At the ML-r²SCAN level, largely disordered LuSi deposited on a-Al$_2$O$_3$, with 4.5 interfacial O atoms per nm² (remark: a learned potential made the glass) shows a unrelaxed work of separation of 3.22 J/m².